amorphous S90Ti10 oxynitride with 23% N / an ML model of a learned potential / density: 3.11 g/cm³
melt-quenched amorphous SiTeSe (atomic ratio Si:Te:Se = 4:81:15) / an ML model of a learned potential / density: 5.47 g/cm³
melt-quenched amorphous Si21.6Mg20.7O45.6N12.1 / an ML model of a learned potential / density: 2.74 g/cm³
melt-quenched amorphous GeSiSbTeSe (atomic ratio Ge:Si:Sb:Te:Se = 22:9:23:38:8) / an ML model of a learned potential / density: 5.20 g/cm³
melt-quenched amorphous GaTe3 / an ML model of a learned potential / density: 5.38 g/cm³
melt-quenched amorphous Si28.5La5.8O65.7 / an ML model of a learned potential / density: 2.89 g/cm³
melt-quenched amorphous Sc13.5Y11.2Si6.7Ti6O62.5 / an ML model of a learned potential / density: 4.09 g/cm³
melt-quenched amorphous Si18.7Ti14.7O66.7 / an ML model of a learned potential / density: 2.82 g/cm³
amorphous Al51Mg38Ta11 oxynitride with 35% N / an ML model of a learned potential / density: 3.82 g/cm³
melt-quenched amorphous AsTeS (atomic ratio As:Te:S = 16:80:4) / an ML model of a learned potential / density: 5.60 g/cm³
gallium tantalum oxynitride glass (Ga0.91Ta0.09O1.06N0.353) / an ML model of a learned potential / density: 4.86 g/cm³
melt-quenched amorphous BiMgGeSe (atomic ratio Bi:Mg:Ge:Se = 22:19:32:27) / an ML model of a learned potential / density: 4.92 g/cm³
melt-quenched amorphous Al31.5Te4.4Sr4O60.1 / an ML model of a learned potential / density: 3.42 g/cm³
melt-quenched amorphous Si26.1Sc6.6Y2.1O65.2 / an ML model of a learned potential / density: 2.57 g/cm³
amorphous Se79Y21 oxide / an ML model of a learned potential / density: 3.86 g/cm³
amorphous Al77Si18Ti5 oxide / an ML model of a learned potential / density: 2.81 g/cm³
melt-quenched amorphous Si19.5Y16.6O63.9 / an ML model of a learned potential / density: 3.70 g/cm³
melt-quenched amorphous Si24Ti9.3O66.7 / an ML model of a learned potential / density: 2.49 g/cm³
amorphous Si34Al27La21Ta18 oxide / an ML model of a learned potential / density: 4.45 g/cm³
melt-quenched amorphous La14.2Ta11.2Si8.5O66.2 / an ML model of a learned potential / density: 5.96 g/cm³
amorphous Si50La33Ta17 oxide / an ML model of a learned potential / density: 4.69 g/cm³
amorphous Ge8Si19Te73 / an ML model of a learned potential / density: 4.74 g/cm³
melt-quenched amorphous Mg15.5Si11Al8.6La5.7O59.1 / an ML model of a learned potential / density: 3.43 g/cm³
S0.53Ga0.34As0.13 glass / an ML model of a learned potential / density: 3.42 g/cm³